Output of a DFT surrogate for possibly hypothetical materials (not first-principles results)

Calculations on monoclinic Bi2SeF5 in Pc, No. 7 with ML-r2SCAN+U shifted to the HSE06 gap yield a n(589 nm) of 2.2. Calculations on K2CeP5O15 in P4/mbm with ML-r2SCAN+U shifted to the HSE06 gap yield a n(589 nm) of 1.5.